Machine-learning estimates, not calculations

crystal	space group	system	theory	result
monoclinic hafnium oxide	-	Mn–Ni complex (Mn_i–Ni_i)	ML-estimated HSE06	binding energy (positive if they attract) (between neutral defects) 0.48 eV
alpha-Al2O3	R-3c	C on O's site next to In on Al's site	ML-estimated HSE06	binding energy (positive if they attract) (Fermi level at the valence band's top) -0.1 eV